# Neural-network predictions for possibly hypothetical materials (not simulated directly)

- WMgSrBaO6 (F-43m): ML-r2SCAN formation energy -3.00 eV/atom